Machine-learning estimates, not calculations

Crystal  Method  Remark  Work of separation [J/m²]
orthorhombic RbO (011)/rhombohedral YOF (0001) junction  ML-estimated r2SCAN+rVV10  -  0.24
fluorite-type NiSi2 (111)/fcc Pt (110) junction  ML-estimated r2SCAN+rVV10  -  4.44
bcc Nb (100)/perovskite Ti3AlN (100) junction  ML-estimated r2SCAN+rVV10  -  3.6
Im-3m V(110) on Pmna PdP2O6(210)  ML-estimated r2SCAN+rVV10  this method failed a lab check: work of separation  3.35
paraelectric BaAl2O4 (0001)/loellingite FeAs2 (010) junction  ML-estimated r2SCAN+rVV10  -  0.77
bcc Li (111)/cubic Pd3Sn (111) junction  ML-estimated r2SCAN+rVV10  -  2.15
orthorhombic CrB (010)/stannite Cu2CdSnTe4 (001) junction  ML-estimated r2SCAN+rVV10  this method failed a lab check: work of separation  2.33
TiSi2 (010) [Cmcm]/tetragonal ZnP2 (001) junction  ML-estimated r2SCAN+rVV10  this method failed a lab check: work of separation  1.82
P21/c Pd7Se2(001) on R-3m LiPb(10-11)  ML-estimated r2SCAN+rVV10  -  2.21
B2 TiRe (100)/cubic FeNi3 (100) junction  ML-estimated r2SCAN+rVV10  -  5.11
P63/mmc Ho(10-10) on Cmc21 Zn2PN3(100)  ML-estimated r2SCAN+rVV10  this method failed a lab check: work of separation  2.52
orthorhombic Rb2S3 (010)/monoclinic YTaO4 (001) junction  ML-estimated r2SCAN+rVV10  -  0.66